formula & space group & system & theory & remark & result \\
\hline
Cr$_4$La$_3$O$_4$S$_8$Sc & P-3 & - & ML-DFT-r2SCAN & - & effective mass of holes 1.80 m₀ \\
In$_2$Mo$_3$O$_{12}$ (indium(III) molybdate) & Pbcn & substitutional Mg on the In site & ML-r²SCAN with HSE06 band edges & further charges may be stable & (0/−) thermodynamic transition level above the valence band edge 1.32 eV \\
AlSe$_2$Ti & Pna2$_1$ & Al-site vacancy & ML-r²SCAN with HSE06 band edges & further charges may be stable & (0/−) thermodynamic transition level above the valence band edge 0.67 eV \\
Bi$_4$O$_{11}$Ru$_2$ & P-1 & - & ML-DFT-r2SCAN & - & formation energy -1.21 eV/atom \\
amorphous SiO2/HfO2 with an oxide layer of Na & - & - & ML-DFT-r2SCAN & a learned potential made the glass; this method failed a lab check; the HfO2 is largely crystalline & threshold voltage shift -1.634 V \\
As$_6$Fe$_4$Ga$_2$La$_2$Ni$_{17}$ & Pmc2$_1$ & - & ML-DFT-r2SCAN & - & modulus of rigidity (G) 58 GPa \\
Si$_{0.6875}$Ge$_{0.3125}$/Ge$_{0.9375}$Sn$_{0.0625}$ heterojunction, (001) orientation, at the in-plane lattice constant of GaAs & - & - & ML-HSE06+SOC & this method failed a lab check & valence-band edge of the first layer above that of the second layer -0.60 eV \\
In$_{0.125}$Ga$_{0.875}$As$_{0.1875}$Sb$_{0.8125}$/In$_{0.75}$Ga$_{0.25}$As heterojunction, (001) orientation, at the in-plane lattice constant of InAs & - & - & ML-HSE06+SOC & this method failed a lab check & conduction-band edge of the second layer above that of the first layer -0.61 eV \\
GaAs/In$_{0.1875}$Al$_{0.3125}$Ga$_{0.5}$Sb heterojunction, (001) orientation, at the in-plane lattice constant of AlP & - & - & ML-HSE06+SOC & this method failed a lab check & valence-band edge of the first layer above that of the second layer -1.10 eV \\
Ca3Ag2In7 & R-3m & (0001) surface & ML-DFT-r2SCAN & - & surface energy σ 0.66 J m-2 \\
Sb(0001)–PtTe$_2$ monolayer interface & - & - & ML-r²SCAN+rVV10 & - & unrelaxed interfacial cleavage energy 0.31 J m-2 \\
two-layer RbCSeO$_3$F$_3$ & - & - & ML-r²SCAN+rVV10 & this method failed a lab check & work of separation 0.165 J m-2 \\